Mg2CdHgS4 (Pmn21) by ML-r2SCAN+rVV10 and r2SCAN -> largest longitudinal piezoelectric stress constant 0.49 C m⁻²
TiCrIr6 (No. 187) by ML-r2SCAN -> average sound velocity 3.46 km s⁻¹
CaGa2O4 (No. 74), (1 1 0) surface plane, from the bulk band edges by ML-r2SCAN -> electron affinity χ 3.11 eV
CrHfAsO6 (P42nm) by ML-HSE06 -> Js 0.000 T
C10H24AlN3 (No. 148) by ML-r2SCAN -> electronic band gap at the r2SCAN level without SOC 4.76 eV
CuRuHf6 (No. 163) by ML-r2SCAN -> d ln M/d ln V 2.83
Fe4ReTcP8O28 (No. 63) by ML-r2SCAN+U shifted to the HSE06 gap -> reciprocal dispersive power 17.7
CoSn2TaO8 (No. 65), (0 1 0) surface plane by ML-r2SCAN+U -> estimated forbidden gap width at the crystal surface 1.37 eV
Li4Mn2TlV3F18 (No. 148) by ML-r2SCAN+U -> ΔE to next VB (same spin) 0.004 eV
Sr2Ag2TeSF2 (No. 9) by ML-r2SCAN -> phonon contribution to the Helmholtz free energy (T = 1000 K) -455 meV atom⁻¹
Ca11Zn3Se2S12 (No. 15) by ML-r2SCAN -> electron effective mass along c 0.55 mₑ
RbLiZrCl6 (No. 163) by ML-r2SCAN+rVV10 shifted to the HSE06 gap -> reciprocal dispersive power 28.3